% Al0.44Ga0.56PO4: ML-estimated bulk modulus = 26.2 gigapascals
% Ti$_{0.63}$Ta$_{0.37}$: ML-estimated bulk modulus = 141 gigapascals
% Al$_{7}$Cd$_{3}$: ML-estimated bulk modulus = 64 gigapascals